# Values estimated by a neural network for known or invented materials (not simulated directly)

rhombohedral intermetallic La₂ScCu₂Al₇ in R-3m
functional: ML-r2SCAN
plasma frequency: 3.59 eV

hexagonal intermetallic CrNi₅ in P-62m
functional: ML-r2SCAN
plasma frequency: 3.26 eV

rhombohedral LiZr₃C₂O₂ in R-3m
functional: ML-r2SCAN+rVV10
plasma frequency: 3.73 eV

orthorhombic intermetallic Pd₆PtAu₅ in Cmmm
functional: ML-r2SCAN
plasma frequency: 5.13 eV

tetragonal intermetallic BaRh₂Ti₂ in I4/mmm
functional: ML-r2SCAN
plasma frequency: 2.90 eV

hexagonal intermetallic CaPt₂In in P6₃/mmc
functional: ML-r2SCAN
plasma frequency: 5.09 eV

cubic intermetallic Sc₄PdAgGa₂ in P4₃32
functional: ML-r2SCAN
plasma frequency: 2.85 eV

ZnPdOSe in P4/nmm
functional: ML-r2SCAN
plasma frequency: 2.89 eV

tetragonal ordered SnW₀.₈Mo₀.₂ in P4/mmm
functional: ML-r2SCAN
plasma frequency: 4.18 eV

tetragonal GdCdNi₄Bi₂P₂Pt₄ in P-4m2
functional: ML-r2SCAN
plasma frequency: 3.76 eV

CsAmTe2 in R-3m
functional: ML-r2SCAN+rVV10
plasma frequency: 1.57 eV

Ti3Cu2ZnGa6 in P2/m
functional: ML-r2SCAN
plasma frequency: 3.64 eV